Machine-learning estimates, not calculations

| Formula | Symmetry | Case | Functional | Remark | Result |
|---|---|---|---|---|---|
| ordered Hf0.5Zr0.5O2 | Pc | C–Ca defect pair (C_i–Ca_Hf), an ordered alloy | ML-estimated HSE06 | shallow levels aren't counted | trap depth E_c − E_t (-2/-4) 1.51 eV |
| diamond (C) | - | Cr–Sn defect pair (Cr_i–Sn_C) | surrogate HSE06 | shallow levels aren't counted | trap depth E_c − E_t (+1/0) 1.84 eV |